These calculated values have been blurred a little, so none is exact

crystal & symmetry & case & functional & result \\
\hline
α-aluminium oxide & R-3c, No. 167 & fluorine–hydrogen complex (F$_\text{O}$–H$_\text{i}$) & approximate HSE06 hybrid DFT & E$_{bind}$ (E$_F$ at midgap, energy released on pairing) 0.36 eV \\
baddeleyite-type hafnium dioxide & - & calcium–hydrogen complex (Ca$_\text{Hf}$–H$_\text{i}$) & approximate HSE06 hybrid DFT & E$_{bind}$ (E$_F$ at the CBM, energy released on pairing) -0.3 eV \\